# Surrogate-model predictions for possibly hypothetical materials

ML-r2SCAN run on YMn6P6 in P6/mmm finished: plasma frequency ω_p = 2.0 eV
ML-r²SCAN and r²SCAN+rVV10 run on LiTaTeH7N5 in P21/c finished: static k value = 7
ML-HSE06 run on grossite (calcium dialuminate), N_{O} center (remark: further charges may be stable) finished: ε(0/1−) − E_v = 2.3 eV
ML-r²SCAN+rVV10 with HSE06 band edges run on I41md TaP(001) deposited on F-43m SiGe(110) (remark: this method failed a lab check) finished: φ_Bn = 0.8 eV
ML-r²SCAN+rVV10 run on Sr6AsP2 in P21/m finished: predicted band-gap energy = 0.0 eV
ML-r²SCAN+rVV10 with HSE06 band edges run on Zn(0001) on top of MgWO4(−111) finished: φ_Bn = 0.5 eV
ML-r2SCAN run on orthorhombic Al1 N1 O1 Zn1 in Pca21, no. 29 (remark: without LO-TO splitting) finished: highest optical phonon frequency at Γ = 778 cm⁻¹
ML-r2SCAN run on rhombohedral Cd2 O16 Ti7 in R-3, no. 148 finished: heat of formation = -3.0 eV/atom